Estimated by a model fitted to DFT

crystal; method; remark; work of interfacial separation [J m⁻²]
film of cubic ZrRu(110) on CaCu5-type ThIr₅(0001); ML-r²SCAN+rVV10; -; 5.25
film of hexagonal BaAgSb(0001) on trigonal SrMg₂Sb₂(0001); ML-r²SCAN+rVV10; -; 0.84
film of hexagonal Cr₂AlC(0001) on tetragonal NbPd₃(101); ML-r²SCAN+rVV10; -; 4.86
film of hexagonal WC(10-10) on cubic ScPt(111); ML-r²SCAN+rVV10; -; 3.49
P6/mmm LaCu2(0001) on Fd-3m LaPt2(111); ML-r²SCAN+rVV10; -; 2.58
film of CsCl-type PrCd(111) on cubic RbCl(110); ML-r²SCAN+rVV10; this method failed a lab check: work of separation; 0.48
P4/mmm FePt(100) on P63/mmc NiAs(10-10); ML-r²SCAN+rVV10; -; 2.87
film of L12 ThRh₃(110) on cubic CoGa(110); ML-r²SCAN+rVV10; -; 4.24